Within ML-HSE06, amorphous Ta34La28Si27Sr11 oxide (remark: a learned potential made the glass) is found to have a predicted gap with tail states of 5.2 eV.